# Approximate values from a learned model

MgHPO3·6H2O [R3] by ML-r2SCAN+rVV10 -> bulk modulus 29.8 GPa
TaNb6Ge10W4C5 [P-42m] by ML-DFT (PBEsol) -> bulk modulus 215 GPa